Machine-learning estimates, not calculations

Q: What does ML-estimated r²SCAN+rVV10 give for P213 CoSi(110) on Fm-3m Cs2SnCl6(110) (remark: this method failed a lab check: work of separation)?
A: The work of separation is 0.45 J/m².

Task: estimate the ML-estimated r²SCAN+rVV10 result for Pm-3m SrHg(100) on a Pm-3m YPd<sub>3</sub>(100) substrate.
Answer: work of separation 2.86 J/m²

Task: estimate the ML-estimated r²SCAN+rVV10 result for I4/mmm VNi<sub>3</sub>(101) on a Fm-3m TaN(100) substrate.
Answer: work of separation 4.15 J/m²

Q: What does ML-estimated r²SCAN+rVV10 give for Fm-3m Al(100) on an I23 Bi<sub>12</sub>GeO<sub>20</sub>(110) substrate (remark: this method failed a lab check: work of separation)?
A: The work of separation is 1.55 J/m².

Q: What does ML-estimated r²SCAN+rVV10 give for I4<sub>1</sub>/amd Sn(110) on a P6<sub>3</sub>/mmc Ti(0001) substrate?
A: The work of separation is 2.91 J/m².

Q: What does ML-estimated r²SCAN+rVV10 give for Im-3m W(111) on an I4/mmm NbPd<sub>3</sub>(001) substrate?
A: The work of separation is 4.89 J/m².

Q: What does ML-estimated r²SCAN+rVV10 give for P4/mmm MnIr(101) on a Fm-3m K<sub>2</sub>Se(110) substrate (remark: this method failed a lab check: work of separation)?
A: The work of separation is 1.02 J/m².

Task: estimate the ML-estimated r²SCAN+rVV10 result for Pnma Sr<sub>2</sub>Si(001) on a P6<sub>3</sub>mc GaN(10-10) substrate.
Answer: work of separation 1.51 J/m²

Task: estimate the ML-estimated r²SCAN+rVV10 result for Fm-3m CoSi<sub>2</sub>(111) on an I-42d CuAlS<sub>2</sub>(110) substrate (remark: this method failed a lab check: work of separation).
Answer: work of separation 1.02 J/m²

Task: estimate the ML-estimated r²SCAN+rVV10 result for P4/mmm FeNi(101) on a F-43m AlSb(111)A substrate (remark: this method failed a lab check: work of separation).
Answer: work of separation 2.09 J/m²

Task: estimate the ML-estimated r²SCAN+rVV10 result for Fm-3m TbAs(100) on an Im-3m Ir<sub>3</sub>Ge<sub>7</sub>(100) substrate.
Answer: work of separation 1.35 J/m²

Task: estimate the ML-estimated r²SCAN+rVV10 result for P4<sub>2</sub>/mnm IrO<sub>2</sub>(110) on a P6<sub>3</sub>/mmc AuSn(10-11) substrate.
Answer: work of separation 2.35 J/m²